Estimates for ideal, clean interfaces

## Fd3̄m Si(100) covered by Pm3̄m CoGa(110)
ML-estimated r2SCAN+rVV10 results
remark: this method failed a lab check: work of separation
work of separation: 2.93 J/m^2

## P4/mmm PdHg(110) covered by P4/nmm ZrS(001)
ML-estimated r2SCAN+rVV10 results
work of separation: 0.94 J/m^2

## P6₃/mcm Sc₅Ge₃(101̄0) covered by Im3̄m Mo(111)
ML-estimated r2SCAN+rVV10 results
work of separation: 3.58 J/m^2

## I4/mmm Y₂BiO₂(103) covered by P6₃/mmc AuSn(0001)
ML-estimated r2SCAN+rVV10 results
work of separation: 1.28 J/m^2

## P21/m HfTe3(001) on P63mc MoN(10-11)
ML-estimated r2SCAN+rVV10 results
work of separation: 1.89 J/m^2

## P4₁32 Ta₃Al₂C(100) covered by P4₂/mnm TaO₂(110)
ML-estimated r2SCAN+rVV10 results
work of separation: 2.72 J/m^2

## P-3m1 CaCd2Sb2(01-11) on P63/mmc BN(0001)
ML-estimated r2SCAN+rVV10 results
work of separation: 0.17 J/m^2

## I4/mmm Sr₂TiO₄(110) covered by P6̄2m Pd₂Si(0001)
ML-estimated r2SCAN+rVV10 results
remark: this method failed a lab check: work of separation
work of separation: 1.21 J/m^2